Estimated by a model fitted to DFT

Task: estimate the ML-predicted hybrid DFT (HSE06) result for substitutional As on the Al site adjacent to substitutional Zn on the Al site (As_Al–Zn_Al) in 2H-aluminum nitride.
Answer: binding energy for (As_Al–Zn_Al) (q = +1) formed from As_Al (q = +2) + Zn_Al (q = -1) (> 0 is attractive) 1.19 eV

Task: estimate the surrogate hybrid DFT (HSE06) result for substitutional W on the Al site adjacent to an Al monovacancy (W_Al–V_Al) in theta-aluminum oxide.
Answer: binding energy for n-type limit, EF = Ec (> 0 is attractive) -0.48 eV

Q: What does estimated hybrid DFT (HSE06) give for substitutional In on the Zr site adjacent to substitutional K on the Hf site (In_Zr–K_Hf) in HfZrO4 (HZO) (#7) (an ordered alloy)?
A: The binding energy for (In_Zr–K_Hf) (q = -4) formed from In_Zr (q = -1) + K_Hf (q = -3) (> 0 is attractive) is -0.29 eV.

Q: What does ML-estimated hybrid DFT (HSE06) give for P on Si's site next to interstitial Cu in α-quartz SiO2 (P3221)?
A: The binding energy for (P_Si–Cu_i) (q = 0) formed from P_Si (q = +1) + Cu_i (q = -1) (> 0 is attractive) is 2.72 eV.

Task: estimate the ML-estimated DFT (r2SCAN) result for migration of the S_Ti–V_Ti pair in hcp titanium (#194).
Answer: migration barrier 1.16 eV

Task: estimate the ML-predicted hybrid DFT (HSE06) result for substitutional P on the In site adjacent to an In monovacancy (P_In–V_In) in c-indium(III) oxide.
Answer: binding energy for (P_In–V_In) (q = +3) formed from P_In (q = +2) + V_In (q = +1) (> 0 is attractive) 0.88 eV

Q: What does ML-estimated hybrid DFT (HSE06) give for In on a lattice site adjacent to Sc on a lattice site (In_C–Sc_C) in cubic diamond (carbon)?
A: The binding energy for EF = Ev + Eg/2 (> 0 is attractive) is 2.58 eV.

Task: estimate the ML-DFT (r2SCAN) result for Fe_i diffusion in zincblende gallium arsenide (#216) (charge state +2).
Answer: migration barrier 0.57 eV

Q: What does ML-predicted hybrid DFT (HSE06) give for substitutional Li on the Ga site adjacent to O in an interstitial position (Li_Ga–O_i) in wurtzite gallium nitride (#186)?
A: The binding energy for neutral pair from neutral constituents (> 0 is attractive) is 2.05 eV.

Q: What does ML-hybrid DFT (HSE06) give for substitutional Mo on the Ga site adjacent to substitutional S on the P site (Mo_Ga–S_P) in cubic gallium phosphide?
A: The binding energy for neutral pair from neutral constituents (> 0 is attractive) is 1.39 eV.

Q: What does ML-estimated hybrid DFT (HSE06) give for Al on La's site next to Mg on La's site in hexagonal La2O3 (P-3m1)?
A: The binding energy for (Al_La–Mg_La) (q = +1) formed from Al_La (q = +1) + Mg_La (q = 0) (> 0 is attractive) is 0.47 eV.

Task: estimate the ML-predicted hybrid DFT (HSE06) result for substitutional Hf on the Si site adjacent to substitutional I on the N site (Hf_Si–I_N) in Si2N2O (disilicon dinitride oxide) (#36).
Answer: binding energy for (Hf_Si–I_N) (q = 0) formed from Hf_Si (q = 0) + I_N (q = 0) (> 0 is attractive) 0.99 eV

Task: estimate the surrogate hybrid DFT (HSE06) result for substitutional In on the Zn site adjacent to substitutional Ta on the Zn site (In_Zn–Ta_Zn) in wurtzite zinc oxide (remark: shallow levels aren't counted).
Answer: charge-state transition level (4+/3+) referenced to the VBM 1.35 eV

Task: estimate the surrogate hybrid DFT (HSE06) result for substitutional Cl on the O site adjacent to substitutional Na on the Ga site (Cl_O–Na_Ga) in monoclinic gallium(III) oxide (remark: shallow levels aren't counted).
Answer: charge-state transition level (2+/+) referenced to the VBM 0.35 eV

Task: estimate the estimated hybrid DFT (HSE06) result for Li in an interstitial position adjacent to Mn in an interstitial position (Li_i–Mn_i) in bixbyite yttria.
Answer: binding energy for neutral pair from neutral constituents (> 0 is attractive) 0.83 eV

Q: What does ML-hybrid DFT (HSE06) give for In on Si's site next to O on N's site in β-Si3N4 (P63/m)?
A: The binding energy for neutral pair from neutral constituents (> 0 is attractive) is 5.13 eV.

Q: What does surrogate DFT (r2SCAN) give for Zr_i diffusion in bulk 2H-tungsten diselenide (#194) (charge state +2)?
A: The migration barrier is 1.72 eV.

Q: What does surrogate hybrid DFT (HSE06) give for Be_i diffusion in zincblende aluminum arsenide (#216) (charge state +2)?
A: The migration barrier is 0.48 eV.

Task: estimate the surrogate hybrid DFT (HSE06) result for Bi on Ge's site next to interstitial Cr in diamond-cubic Ge (Fd-3m) (remark: shallow levels aren't counted).
Answer: charge-state transition level (+/0) referenced to the VBM 0.74 eV

Q: What does ML-hybrid DFT (HSE06) give for substitutional C on the O site adjacent to substitutional C on the Ti site (C_O–C_Ti) in anatase (titanium dioxide)?
A: The binding energy for (C_O–C_Ti) (q = 0) formed from C_O (q = 0) + C_Ti (q = 0) (> 0 is attractive) is 2.51 eV.

Task: estimate the surrogate hybrid DFT (HSE06) result for substitutional Cl on the Si site adjacent to a Si-on-C antisite defect (Cl_Si–Si_C) in 4H-silicon carbide (remark: shallow levels aren't counted).
Answer: charge-state transition level (-/2-) under the CBM 0.01 eV

Q: What does ML-DFT (r2SCAN) give for migration of the Fe_Hf–V_Hf pair in monoclinic hafnia (#14) (charge state -3)?
A: The migration barrier is 2.97 eV.

Task: estimate the ML-DFT (r2SCAN) result for Ta_i diffusion in zircon-type hafnium silicate (#141) (charge state +1).
Answer: migration barrier 0.5 eV

Task: estimate the ML-estimated hybrid DFT (HSE06) result for Sc on W's site next to interstitial H in 2H-WS2 (P63/mmc).
Answer: binding energy for n-type limit, EF = Ec (> 0 is attractive) 0.69 eV

Q: What does ML-estimated hybrid DFT (HSE06) give for substitutional Y on the Mg site adjacent to the O self-interstitial (Y_Mg–O_i) in B1 magnesium oxide?
A: The binding energy for (Y_Mg–O_i) (q = +1) formed from Y_Mg (q = +1) + O_i (q = 0) (> 0 is attractive) is 0.16 eV.

Task: estimate the ML-estimated hybrid DFT (HSE06) result for Lu on Zr's site next to interstitial Li in monoclinic ZrO2 (P21/c) (remark: shallow levels aren't counted).
Answer: charge-state transition level (0/-) referenced to the VBM 5.21 eV

Task: estimate the surrogate hybrid DFT (HSE06) result for F on As's site next to interstitial As in cubic BAs (F-43m).
Answer: binding energy for (F_As–As_i) (q = -1) formed from F_As (q = 0) + As_i (q = -1) (> 0 is attractive) 2.76 eV

Task: estimate the ML-predicted hybrid DFT (HSE06) result for substitutional Mn on the In site adjacent to substitutional W on the Zn site (Mn_In–W_Zn) in InGaZnO4 (IGZO) (#10) (an ordered alloy).
Answer: binding energy for (Mn_In–W_Zn) (q = +2) formed from Mn_In (q = 0) + W_Zn (q = +2) (> 0 is attractive) 0.11 eV

Q: What does surrogate hybrid DFT (HSE06) give for substitutional C on the O site adjacent to substitutional Sc on the Ge site (C_O–Sc_Ge) in rutile germania (#136) (remark: shallow levels aren't counted)?
A: The charge-state transition level (2-/3-) referenced to the VBM is 3.59 eV.

Task: estimate the ML-hybrid DFT (HSE06) result for substitutional Ge on the Zn site adjacent to substitutional Nb on the Zn site (Ge_Zn–Nb_Zn) in ZnTe (zinc telluride) (#216).
Answer: binding energy for (Ge_Zn–Nb_Zn) (q = 0) formed from Ge_Zn (q = 0) + Nb_Zn (q = 0) (> 0 is attractive) 0.19 eV

Q: What does surrogate hybrid DFT (HSE06) give for Ge on a lattice site adjacent to Mn in an interstitial position (Ge_Si–Mn_i) in silicon-I (remark: shallow levels aren't counted)?
A: The charge-state transition level (+/0) referenced to the VBM is 1 eV.

Task: estimate the estimated hybrid DFT (HSE06) result for a substitutional silver impurity at the beryllium site next to a substitutional carbon impurity at the oxygen site in wurtzite BeO (remark: shallow levels aren't counted).
Answer: charge-state transition level (2+/+) referenced to the VBM 2.2 eV